Calculated results with some random noise added

We ran approximate HSE06 on Mg on Si's site next to Si on C's site in 4H-SiC (remark: Mg_Si–Si_C(+4) may not be converged) and found that its +4/+3 charge-state transition energy above the VBM is 0.79 eV.
We ran approximate HSE06 on the H interstitial immediately neighbouring one W atom in place of a host Hf atom in monoclinic HfO2 and found that its +1/0 charge-state transition energy above the VBM is 3.49 eV.
We ran approximate HSE06 on a complex of Si at a Sc site and a vacancy on the O site in bixbyite Sc2O3 and found that its position of the +2/+1 level above the VBM is 4.1 eV.
We ran approximate HSE06 on the F_N-F_N pair in wurtzite GaN [P63mc] and found that its +2/0 ionization level above the VBM is 3.13 eV.
When an interstitial O atom with Cl substituting for O as its nearest neighbour in monoclinic ZrO2 is calculated with approximate HSE06 (remark: Cl_O–O_i(+3) has rearranged away from the named sites), the transition level above valence band (+3/+1) is 0.71 eV.
We ran approximate HSE06 on C on Si's site next to interstitial Co in diamond cubic Si [Fd-3m] and found that its +1/0 level relative to the VBM is 0.81 eV.
When a complex of Y substituting for Zr and Ga substituting for Hf at nearest-neighbour separation in Hf0.5Zr0.5O2 in hafnia's polar orthorhombic form, with Hf and Zr in alternate (001) planes is calculated with approximate HSE06 (remark: the host may rearrange around Ga_Hf–Y_Zr(+2); the host may rearrange around Ga_Hf–Y_Zr(+1)), the E(+2/+1) − E_VBM is 0.4 eV.
When the nearest-neighbour pair of F substituting for O and a vacancy left by a missing O atom in wurtzite ZnO is calculated with approximate HSE06, the ε(+3/+1) referenced to the valence band edge is 0.98 eV.